Machine-learning estimates, not calculations

antiferrodistortive SrTiO3, vacancy on the Sr sublattice in the first coordination shell of the Zn-on-Sr substitution | estimated HSE06 | fixed-charge binding energy for Zn_Sr(+1) + v_Sr(0) → Zn_Sr–v_Sr(+1) 0.39 eV
wurtzite GaN in P63mc, Ti at a Ga site beside Sr on the Ga site | ML-estimated HSE06 | association energy for Sr_Ga(0) + Ti_Ga(+1) → Sr_Ga–Ti_Ga(+1) 0.42 eV
rutile GeO2, Ca_Ge substitutional defect directly beside the Hf-on-Ge substitution | ML-predicted HSE06 | complex binding energy for total charge +2 0.24 eV
2H-MoS2 in P63/mmc, 1NN complex of an interstitial F atom with the Se_S substitutional defect | surrogate HSE06 | charge-neutral pair binding energy -0.03 eV
hexagonal La2O3 in P-3m1, N on the O sublattice immediately neighbouring substitutional N on the O site | ML-HSE06 | binding energy (positive if they attract) (N_O(0) + N_O(+2) → N_O–N_O(+2)) 2.2 eV
4H-SiC in P63mc, Ga on Si's site next to interstitial N | surrogate HSE06 | binding energy with the Fermi level at the valence band's top 1.15 eV
zinc-blende InP, Ga at a site normally held by P and the Si_In substitutional defect on neighbouring sites | ML-estimated HSE06 | binding energy (positive if they attract) (Fermi level at mid-gap) 0.68 eV
alpha-Al2O3, Zr atom occupying an Al site beside Y in place of one Al atom | ML-predicted HSE06 | complex binding energy with E_F at the conduction band's bottom 0.97 eV
monoclinic HfO2 in P21/c, nearest-neighbor pair of a Cu_i interstitial and a Ti_Hf substitution | estimated HSE06 | neutral complex dissociation energy 2.06 eV
cubic BN, nearest-neighbor pair of a Li interstitial and interstitial H | estimated HSE06 | stabilization energy of the pair in H_i(+1) + Li_i(+1) → H_i–Li_i(+2) -0.01 eV
InGaZnO4 in P2/m, As_O-Cd_Zn complex, an ordered alloy | surrogate HSE06 | binding energy in the neutral charge state 0.12 eV
bixbyite In2O3, extra K atom between lattice sites directly beside the Ca-on-In substitution | ML-HSE06 | binding energy of the pair in charge state 0 0.59 eV
diamond cubic Si in Fd-3m, P on Si's site next to interstitial C | ML-predicted HSE06 | binding energy for all-neutral constituents 0.99 eV
monoclinic ZrO2, interstitial chlorine beside strontium on the zirconium site | ML-HSE06 | binding energy for all-neutral constituents 2.05 eV
germanium, Ga at a site normally held by Ge next to a single Co interstitial | surrogate HSE06 | binding energy for Ga_Ge(-1) + Co_i(+1) → Ga_Ge–Co_i(0) 0.42 eV
HfZrO4 in Pc, substitutional In on the Zr site directly beside the Te_O substitutional defect, an ordered alloy | surrogate HSE06 | complex binding energy for total charge -2 0.43 eV
β-Ga2O3, substitutional Sc on the Ga site adjacent to S on the O sublattice | ML-predicted HSE06 | binding energy (positive if they attract) (S_O(+2) + Sc_Ga(0) → S_O–Sc_Ga(+2)) -0.12 eV
zinc-blende AlAs in F-43m, nearest-neighbour pair of Mg substituting for Al and the Ti_Al substitutional defect | ML-predicted HSE06 | complex binding energy, Mg_Al(-1) + Ti_Al(+1) → Mg_Al–Ti_Al(0) 0.41 eV
β-Si3N4, complex of a C-on-Si substitution and vanadium in an interstitial position | ML-estimated DFT-HSE06 | binding energy of the complex for C_{Si}^0 + vanadium_{i}^1+ -> (C_{Si}-vanadium_{i})^1+ (isolated defects minus complex) 2.04 eV
rock-salt MgO, Li occupying one Mg site in the first coordination shell of substitutional N on the O site | surrogate HSE06 | binding energy (Fermi level at the conduction band's bottom) -0.65 eV
ceria (CeO2), Al on Ce's site next to B on Ce's site | ML-predicted HSE06 | binding energy (positive if they attract) (Fermi level at mid-gap) 0.41 eV
α-quartz SiO2, Be on Si's site next to interstitial Cu | ML-estimated HSE06 | binding energy (positive if they attract) (Be_Si(-2) + Cu_i(+1) → Be_Si–Cu_i(-1)) 3.26 eV
bulk 2H-WSe2, Nb_W substitutional defect paired with one C atom in place of a host W atom at nearest-neighbour distance | ML-predicted HSE06 | complex binding energy for total charge 0 0.29 eV
wurtzite AlN, Ge_Al-K_Al complex | surrogate HSE06 | binding energy (positive if they attract) (Ge_Al(+1) + K_Al(-1) → Ge_Al–K_Al(0)) 0.82 eV